Machine-learning estimates, not calculations

{"formula": "SiC", "sg": "F-43m", "case": "Y on C moving with a neighbouring V_C with charge +3, 3C", "xc": "ML-estimated r2SCAN", "migration barrier [eV]": 5.36}